We used a machine-learned model to estimate what the named method would give for every value below; these are not calculations or measurements. Some random noise has been added.

We consider P on a host lattice site located at the Si(110)/Ir boundary (remark: an idealized interface), for which the estimated r2SCAN meta-GGA dopant segregation energy (positive if the dopant prefers the semiconductor interior to every interface site) is -1.3 eV.
For an interstitial Au atom at the boundary between Si(110) and a film of Sb (arsenic type) (remark: an idealized interface), estimated r2SCAN meta-GGA gives the dopant segregation energy (best interface site relative to the semiconductor interior, negative if the interface is preferred) as -2.4 eV.
If you need the segregation energy (negative when the best interface site is more stable than a site inside the semiconductor) for an interface between LaS (relaxed from COD 1539531) and Ge(001) containing N on a host lattice site (remark: an idealized interface), estimated r2SCAN meta-GGA gives -2.1 eV.
We consider a complex of sulfur in an interstitial position and magnesium at the lanthanum position in rhombohedral LaAlO3, for which the estimated HSE06 hybrid DFT Eb (positive if bound) for neutral defects is about 2.4 eV.
The short answer is that the estimated HSE06 hybrid DFT binding energy E<sub>b</sub> (positive = bound) for neutral pair from neutral constituents for the vacancy-Sb pair (v<sub>Zr</sub>–Sb<sub>Zr</sub>) in ordered Hf<sub>0.5</sub>Zr<sub>0.5</sub>O<sub>2</sub> (Pc, ordered arrangement of the alloy atoms) is 4.15 eV.
Result for Bi on Si's site next to Pd on Ge's site in zinc-blende SiGe (F-43m, an ordered alloy), estimated HSE06 hybrid DFT level, pair binding energy (neutral defects, positive means attraction): about 1.3 eV.
[estimated r2SCAN meta-GGA] The interface segregation energy (lowest-energy interface site minus semiconductor bulk site) for the vanadium interstitial sitting between the LaIr5 (relaxed from COD 1523280) film and the Si(111) surface (remark: an idealized interface) is about -2.19 eV.
The estimated r2SCAN meta-GGA result for the bulk-to-interface segregation energy of S substituting for Si at the buried interface of LaOs2-covered Si(111) (remark: an idealized interface) is -3.2 eV.
The short answer is that the estimated HSE06 hybrid DFT incremental interstitial binding energy for a monovacancy with two Se substituted in its first shell in diamond cubic Si (Fd-3m, #227) after capturing the Co interstitial (remark: all defects neutral) is 2.4 eV.
The estimated r2SCAN meta-GGA prediction for the interfacial segregation energy of an interstitial Nb atom placed at the TiSi-on-SiGe(001) interface (remark: an idealized interface) is -2.4 eV.
For a system consisting of Mo-ended CuAl2-structured Mo2B(001) covered first with B at 8.2 atoms per nm² and then with Mo(110) (remark: not checked against measurements), the estimated r2SCAN meta-GGA relaxed separation energy per unit area is about 4.90 J m⁻².
Estimated r2SCAN meta-GGA predicts the interfacial dopant segregation energy for a single As atom replacing Si at the boundary between Si(001) and a film of ScCu (remark: an idealized interface) to be -0.15 eV.
For the binding energy (positive if they attract) (between neutral defects) of F_i–Ni_Si in silicon-I, estimated HSE06 hybrid DFT yields about 1.2 eV.
Next is Pd(111) in contact with TiO2(101) (rutile type) across an interface containing a sheet density of 8.0e14 Cl atoms per cm² (remark: not checked against measurements), where estimated r2SCAN meta-GGA puts the relaxed interfacial work of separation at 0.1 J m⁻².
Estimated HSE06 hybrid DFT puts the binding energy (positive if they attract) (between neutral defects) for the (Pt_i + Mo_Zr) complex in tetragonal zirconium orthosilicate (ZrSiO4) (I41/amd, no. 141) at 4.66 eV.
For a system consisting of one Ta atom adsorbed on the sheet next to one B atom in place of a host W atom in single-layer WSe2, the estimated HSE06 hybrid DFT pair dissociation energy (energy needed to split the neutral pair into isolated neutral defects) is 4.6 eV.
